## Ag2GeTe3 in Cc, #9, Te vacancy (V_Te), growth conditions giving the lowest defect formation energy
ML-r²SCAN+rVV10 with HSE06 band edges results
remark: further charges may be stable
formation energy (EF = Eg/2): 1.11 eV

## Co8Si in C2/m, (001) surface
ML-GGA-PBEsol results
γ_surf: 2.68 J/m^2

## R-3m YOF(0001) on R-3c Ga2O3(0001)
ML-r²SCAN+rVV10 with HSE06 band edges results
valence band offset (YOF relative to Ga2O3): -0.17 eV

## Mg5TeSe4 in I4/mmm
ML-r²SCAN results
ion-clamped dielectric constant (r²SCAN): 6.12

## AgCd2GaSe4 in I-42m
ML-r²SCAN results
ion-clamped dielectric constant (r²SCAN): 7.13

## C9H9S3O5 in P-1, #2
ML-r²SCAN+rVV10 results
conduction-band effective mass: 4.9 mₑ

## Sr3BiGe in Cmce, #64
ML-r²SCAN results
modulus of rigidity (G): 18.7 GPa

## Mo, single gallium impurity atom
ML-r²SCAN results
solution energy referenced to the solute's elemental chemical potential: -0.22 eV